Q: What does ML-DFT-HSE06 give for AsPb₂VO₆ (space group Pnma, #62)?
A: The estimated E_gap is 3.67 eV.

Q: What does ML-DFT-HSE06 give for SrAgSbS3 (space group P21/m)?
A: The estimated E_gap is 1.65 eV.

Q: What does ML-DFT-HSE06 give for C₆H₉NO₇S (space group P1̄, #2)?
A: The estimated E_gap is 4.06 eV.

Task: estimate the ML-DFT-HSE06 result for La₆SeCl₈ (space group R3̄, #148).
Answer: estimated E_gap 0.00 eV

Task: estimate the ML-DFT-HSE06 result for Ti₁₁Ca₁₁FN₂SeS (space group P1̄, #2).
Answer: estimated E_gap 0.00 eV

Task: estimate the ML-DFT-HSE06 result for Lu₂MoO₆ (space group P2/c, #13).
Answer: estimated E_gap 3.73 eV

Task: estimate the ML-DFT-HSE06 result for LiAlSe2 (space group Fd-3m).
Answer: estimated E_gap 2.70 eV

Q: What does ML-DFT-HSE06 give for TmZnAsO (space group P4/nmm, #129) (remark: 4f levels left out)?
A: The estimated E_gap is 1.84 eV.

Q: What does ML-DFT-HSE06 give for Ni₂V₂O₇ (space group C2/m, #12)?
A: The estimated E_gap is 3.33 eV.

Task: estimate the ML-DFT-HSE06 result for C₁₆H₁₀F₄I₂V₆O₂ (space group P1̄, #2).
Answer: estimated E_gap 1.74 eV

Task: estimate the ML-DFT-HSE06 result for Sr₈Al₄TaV₃O₂₄ (space group Pm3̄m, #221).
Answer: estimated E_gap 2.71 eV

Task: estimate the ML-DFT-HSE06 result for (BrH₄)₂PS₃F·H₂S (space group P2₁/c, #14).
Answer: estimated E_gap 4.62 eV

Task: estimate the ML-DFT-HSE06 result for Gd₈Lu₇GaO₂₄ (space group P1̄, #2).
Answer: estimated E_gap 5.73 eV

Q: What does ML-DFT-HSE06 give for CuCdAuF₆ (space group C2/c, #15)?
A: The estimated E_gap is 2.81 eV.

Task: estimate the ML-DFT-HSE06 result for BiCuS (space group Pnma, #62).
Answer: estimated E_gap 0.27 eV

Q: What does ML-DD-RSH-CAM with spin-orbit coupling give for Mg2CdS3 (space group Cc)?
A: The estimated E_gap is 4.55 eV.

Q: What does ML-PBE0 give for SnHPO3 (space group P21/c)?
A: The estimated E_gap is 4.93 eV.

Q: What does ML-DFT-HSE06 give for ordered Sc₀.₈Al₀.₂N (space group P3m1, #156)?
A: The estimated E_gap is 1.12 eV.

Q: What does ML-DFT-HSE06 give for C17H12BrNO (space group P-1)?
A: The estimated E_gap is 3.28 eV.

Task: estimate the ML-DFT-HSE06 result for Rb₂HfH₆ (space group Ama2, #40).
Answer: estimated E_gap 4.24 eV

Task: estimate the ML-DFT-HSE06 result for GaCrV₂O₆ (space group R3, #146).
Answer: estimated E_gap 2.59 eV

Task: estimate the ML-DFT-HSE06 result for PbMnF6 (space group Fmm2).
Answer: estimated E_gap 3.50 eV

Q: What does ML-DFT-HSE06 give for CaMgO₂ (space group Pnma, #62)?
A: The estimated E_gap is 5.31 eV.

Q: What does ML-DFT-HSE06 give for C₂H₃MnN₉O (space group P2₁/c, #14)?
A: The estimated E_gap is 3.97 eV.